- Mg$_{5}$Hf$_{2}$N$_{6}$ [I-42d]: ML-HSE06 hybrid DFT predicted E$_{gap}$ 2.90 eV
- Ag$_{2}$NiScF$_{7}$ [Pnma]: ML-HSE06 hybrid DFT predicted E$_{gap}$ 4.19 eV
- TlYP$_{2}$S$_{6}$ [P-1]: ML-HSE06 hybrid DFT predicted E$_{gap}$ 3.02 eV
- (NO$_{2}$)BiF$_{6}$ [Cmmm]: ML-HSE06 hybrid DFT predicted E$_{gap}$ 5.00 eV
- Sn$_{3}$O$_{4}$F$_{4}$ [P2/c]: ML-DD-RSH-CAM with spin-orbit coupling predicted E$_{gap}$ 6.10 eV
- Zn$_{3}$Pt$_{36}$FeO$_{40}$ [P-1]: ML-HSE06 hybrid DFT predicted E$_{gap}$ 0.69 eV
- Ga$_{26}$VN$_{27}$ [Fm-3m]: an ML model of an optimally tuned hybrid with spin-orbit coupling predicted E$_{gap}$ 1.69 eV
- Sr$_{8}$Hf$_{4}$Bi$_{22}$Te$_{5}$P [R-3m]: ML-HSE06 hybrid DFT predicted E$_{gap}$ 0.00 eV
- C$_{5}$H$_{5}$Br$_{2}$La$_{3}$ [Pbcn]: ML-HSE06 hybrid DFT predicted E$_{gap}$ 2.82 eV
- Sr$_{3}$Mg$_{14}$Ni$_{3}$O$_{20}$ [Fdd2]: ML-HSE06 hybrid DFT predicted E$_{gap}$ 4.27 eV
- La2Co2Si [R-3m]: ML-HSE06 hybrid DFT predicted E$_{gap}$ 0.00 eV
- HfIrSiTe$_{6}$ [P312]: ML-HSE06 hybrid DFT predicted E$_{gap}$ 0.00 eV
- In4AgGeSe4S4 [P21]: ML-HSE06+D3 predicted E$_{gap}$ 0.22 eV
- Ba3AcWIrO9 [P63mc]: ML-HSE06 hybrid DFT predicted E$_{gap}$ 2.86 eV
- ordered Ba$_{0.75}$Sr$_{2.25}$Si$_{2}$O$_{7}$ [Fdd2]: ML-HSE06 hybrid DFT predicted E$_{gap}$ 6.34 eV
- RuNb3(PO4)6 [R3]: ML-G0W0 with spin-orbit coupling predicted E$_{gap}$ 2.44 eV